# ML estimates for possibly hypothetical materials (not simulated directly)

- BaCa₂O₆ in No. 2, Ca vacancy defect, at the chemical potential limit most favorable to the defect: ML-r2SCAN with HSE06 band edges (remark: further charges may be stable) defect formation enthalpy with the Fermi energy at midgap -0.29 eV
- MgP2 in P21/c, C on P's site, in the growth that favours it most: ML-r2SCAN with HSE06 band edges (remark: further charges may be stable) defect formation enthalpy with the Fermi energy at midgap 2.25 eV
- AlAsSeZn in No. 4, substitutional Mg impurity at the Al site, at the chemical potential limit most favorable to the defect: ML-r2SCAN with HSE06 band edges (remark: further charges may be stable) defect formation enthalpy with the Fermi energy at midgap 0.58 eV
- Lu3ScO6 in R-3, N on O's site, in the growth that favours it most: ML-r2SCAN with HSE06 band edges (remark: further charges may be stable) defect formation enthalpy with the Fermi energy at midgap 1.55 eV
- Cl₃K₂Na in No. 164, substitutional Se impurity at the Cl site: an ML model of the study of a defect (r2SCAN, against HSE06's band edges) (remark: further charges may be stable) ΔEf of the defect at midgap under optimal growth conditions for its formation 1.25 eV
- BeSe in F-43m, N on Se's site, in the growth that favours it most: ML-r2SCAN with HSE06 band edges (remark: further charges may be stable) defect formation enthalpy with the Fermi energy at midgap 1.18 eV
- Be₂MgS₃ in No. 9, Mg-on-Be antisite, at the chemical potential limit most favorable to the defect: ML-r2SCAN with HSE06 band edges (remark: further charges may be stable) defect formation enthalpy with the Fermi energy at midgap 0.23 eV
- CeHgRbTe₃ in No. 63, Hg vacancy defect, at the chemical potential limit most favorable to the defect: ML-r2SCAN with HSE06 band edges (remark: further charges may be stable) defect formation enthalpy with the Fermi energy at midgap 0.52 eV
- NbO₄Sc in No. 109, Sc vacancy defect, at the chemical potential limit most favorable to the defect: ML-r2SCAN with HSE06 band edges (remark: further charges may be stable) defect formation enthalpy with the Fermi energy at midgap 1.83 eV
- Cd₃Te₄Zn in No. 121, Cu in an interstitial position: an ML model of the study of a defect (r2SCAN, against HSE06's band edges) (remark: further charges may be stable) ΔEf of the defect at midgap under optimal growth conditions for its formation 1.01 eV
- BaClF in No. 129, substitutional Y impurity at the Ba site, at the chemical potential limit most favorable to the defect: ML-r2SCAN with HSE06 band edges (remark: further charges may be stable) defect formation enthalpy with the Fermi energy at midgap -1.36 eV
- CaO₃Si in No. 15, H in an interstitial position, at the chemical potential limit most favorable to the defect: ML-r2SCAN with HSE06 band edges (remark: further charges may be stable) defect formation enthalpy with the Fermi energy at midgap 1.11 eV
- HfO₂ in No. 12, substitutional F impurity at the O site, at the chemical potential limit most favorable to the defect: ML-r2SCAN with HSE06 band edges (remark: further charges may be stable) defect formation enthalpy with the Fermi energy at midgap -1.36 eV
- Ac₄O₇S₃Si₂ in No. 141, substitutional N impurity at the O site, at the chemical potential limit most favorable to the defect: ML-r2SCAN with HSE06 band edges (remark: further charges may be stable) defect formation enthalpy with the Fermi energy at midgap 0.28 eV
- ClGaS in No. 12, substitutional P impurity at the S site: an ML model of the study of a defect (r2SCAN+rVV10, against HSE06's band edges) (remark: further charges may be stable) ΔEf of the defect at midgap under optimal growth conditions for its formation 1.12 eV
- Bi₄O₄Se₃ in No. 38, substitutional Sn impurity at the Se site: an ML model of the study of a defect (r2SCAN, against HSE06's band edges) (remark: further charges may be stable) ΔEf of the defect at midgap under optimal growth conditions for its formation 4.16 eV
- Cu₃OPSe₃ in No. 8, substitutional Mg impurity at the Cu site, at the chemical potential limit most favorable to the defect: ML-r2SCAN with HSE06 band edges (remark: further charges may be stable) defect formation enthalpy with the Fermi energy at midgap 2.41 eV
- Ga₂MgSe₄ in No. 55, Ga self-interstitial, at the chemical potential limit most favorable to the defect: ML-r2SCAN+rVV10 with HSE06 band edges (remark: further charges may be stable) defect formation enthalpy with the Fermi energy at midgap 1.05 eV
- Ca3Al2Si3O12 in Ia-3d, Li on Ca's site, in the growth that favours it most: ML-r2SCAN with HSE06 band edges (remark: further charges may be stable) defect formation enthalpy with the Fermi energy at midgap -0.03 eV
- S₁₂Te₂W₇ in No. 8, substitutional vanadium impurity at the W site, at the chemical potential limit most favorable to the defect: ML-r2SCAN with HSE06 band edges (remark: further charges may be stable) defect formation enthalpy with the Fermi energy at midgap -0.13 eV
- MgSn2O3 in Pnma, interstitial H, in the growth that favours it most: ML-r2SCAN with HSE06 band edges (remark: further charges may be stable) defect formation enthalpy with the Fermi energy at midgap 1.53 eV
- Bi₄O₁₁Ta₂ in No. 2, H in an interstitial position, at the chemical potential limit most favorable to the defect: ML-r2SCAN with HSE06 band edges (remark: further charges may be stable) defect formation enthalpy with the Fermi energy at midgap 0.37 eV
- Be₅Mn₂Mo₃N₁₀ in No. 9, N-on-Mo antisite, at the chemical potential limit most favorable to the defect: ML-r2SCAN with HSE06 band edges (remark: further charges may be stable) defect formation enthalpy with the Fermi energy at midgap 5.50 eV
- AsIn₃S₃ in No. 8, As vacancy defect, at the chemical potential limit most favorable to the defect: ML-r2SCAN+rVV10 with HSE06 band edges (remark: further charges may be stable) defect formation enthalpy with the Fermi energy at midgap 1.45 eV
- Al2PI3 in I-42d, Te on I's site: an ML model of the study of a defect (r2SCAN, against HSE06's band edges) (remark: further charges may be stable) ΔEf of the defect at midgap under optimal growth conditions for its formation 0.53 eV
- BaSe in No. 225, H in an interstitial position, at the chemical potential limit most favorable to the defect: ML-r2SCAN+rVV10 with HSE06 band edges (remark: further charges may be stable) defect formation enthalpy with the Fermi energy at midgap 1.71 eV
- β-Bi₂O₃, substitutional Pb impurity at the Bi site, at the chemical potential limit most favorable to the defect: ML-r2SCAN with HSE06 band edges (remark: further charges may be stable) defect formation enthalpy with the Fermi energy at midgap 0.64 eV
- AuScSn in No. 216, H in an interstitial position, at the chemical potential limit most favorable to the defect: ML-r2SCAN with HSE06 band edges (remark: further charges may be stable) defect formation enthalpy with the Fermi energy at midgap 1.70 eV
- AgO₁₃P₄Ta in No. 19, Mg in an interstitial position: an ML model of the study of a defect (r2SCAN, against HSE06's band edges, with one trapped carrier's self-interaction removed) (remark: further charges may be stable) ΔEf of the defect at midgap under optimal growth conditions for its formation 2.27 eV
- Cs₂LuS₈Si₂Y in No. 4, I in an interstitial position, at the chemical potential limit most favorable to the defect: ML-r2SCAN with HSE06 band edges (remark: further charges may be stable) defect formation enthalpy with the Fermi energy at midgap 1.98 eV
- ScGa3C3 in P63/mmc, interstitial Ga, in the growth that favours it most: ML-r2SCAN with HSE06 band edges (remark: further charges may be stable) defect formation enthalpy with the Fermi energy at midgap 3.28 eV
- STeZn₂ in No. 156, substitutional Li impurity at the Zn site, at the chemical potential limit most favorable to the defect: ML-r2SCAN with HSE06 band edges (remark: further charges may be stable) defect formation enthalpy with the Fermi energy at midgap -0.27 eV